Estimates, from a fitted model

Columns: ML-estimated heat conductivity [W/m·K]; ML-estimated characteristic Debye temperature [K]; ML-estimated incompressibility [GPa]
ScCuSb 15, 330, 78
La2Ni12Sb7 9, 320, 120
Ba3ScRhO6 (R-3c) 1.5, 360, 120
Ga0.05Al0.95As 30, 390, 74
Ge0.04Si0.96 46, 600, 90
Rb3InP2 1.1, 170, 20
SmSbSe2O 1.5, 210, 62
AlAs0.78Sb0.22 21, 360, 70
SiP7Ag3 1.6, 330, 72
MgGeAsP (I-42d) 10, 330, 66
KCoSb 4.4, 190, 25
BaAl2GeSe6 (R3) 0.69, 220, 35
CuICO 1.9, 160, 18
HfPd2 20, 230, 160
Mn3Si2Se6 3.1, 200, 36
Sr2MgSb2 1.1, 230, 35